Formula & Space group & Theory & Static dielectric constant \\
\hline
GdNd7O12 & I212121 & ML-r²SCAN and HSE06 & 14.4 \\
In4PdO6 & R-3c & ML-PBEsol+U & 15.8 \\
CrCoO$_{4}$ & Cmcm, No. 63 & ML-r²SCAN+U and HSE06 & 8.3 \\
NaIO$_{4}$ & I4$_{1}$/a, No. 88 & ML-HSE & 8.0 \\
Rb$_{2}$LiMgAl$_{3}$As$_{2}$P$_{2}$ & Cmm2, No. 35 & ML-r²SCAN & 11.3 \\
Mg$_{2}$NbN$_{3}$ & C2/c, No. 15 & ML-r²SCAN & 19.8 \\
Rb$_{2}$EuAsWO$_{7}$F$_{2}$ & P2$_{1}$/c, No. 14 & ML-r²SCAN and HSE06 & 9.2 \\
Nd$_{3}$BiO$_{7}$ & P-1, No. 2 & ML-r²SCAN & 20.0 \\
K$_{2}$Te$_{5}$ & Cmcm, No. 63 & ML-r²SCAN and r²SCAN+rVV10 & 25.9 \\
MnIn$_{2}$O$_{5}$ & Pnma, No. 62 & ML-r²SCAN+U and HSE06 & 19.4 \\
antifluorite Na$_{2}$Te & - & ML-r²SCAN & 6.43 \\
C$_{16}$H$_{18}$O$_{3}$ & P2$_{1}$, No. 4 & ML-r²SCAN+rVV10 and HSE06 & 3.62 \\